Surrogate-model predictions

Task: estimate the estimated HSE06 result for interstitial C diffusion in θ-aluminum(III) oxide (net charge +4).
Answer: migration barrier 1.6 eV

Q: What does ML-HSE06 give for the C_i-Ti_Si associate in 4H-carborundum?
A: The association energy (Ti_Si[0] + C_i[+] -> (Ti_Si-C_i)[+], energy released on pairing) is 0.96 eV.

Q: What does ML-estimated HSE06 give for P on Hf's site next to a vacancy of O in monoclinic HfO2 (P21/c) (remark: shallow levels aren't counted)?
A: The charge-state transition level (5−/4−) referenced to the VBM is 5.53 eV.

Q: What does surrogate HSE06 give for the Re_Ga-O_P associate in gallium monophosphide?
A: The association energy (neutral defects, energy released on pairing) is 0.88 eV.

Task: estimate the surrogate HSE06 result for N on Si's site next to interstitial Fe in diamond cubic Si (Fd-3m) (remark: shallow levels aren't counted).
Answer: charge-state transition level (−/0) under the CBM 0.04 eV

Q: What does ML-HSE06 give for the Fe_i-C_O associate in m-zirconium(IV) oxide (remark: shallow levels aren't counted)?
A: The charge-state transition level (5+/6+) referenced to the VBM is 2.19 eV.

Q: What does surrogate HSE06 give for the C_i-F_O associate in hafnium zirconate (Pc) (an ordered alloy) (remark: shallow levels aren't counted)?
A: The charge-state transition level (−/+) referenced to the VBM is 3.44 eV.

Q: What does estimated HSE06 give for the P_N-La_Al associate in aluminium nitride?
A: The association energy (p-type limit, EF = Ev, energy released on pairing) is 1.3 eV.

Q: What does surrogate HSE06 give for the Be_i-Mg_Ti associate in anatase titanium(IV) oxide (remark: shallow levels aren't counted)?
A: The charge-state transition level (2+/3+) referenced to the VBM is 0.57 eV.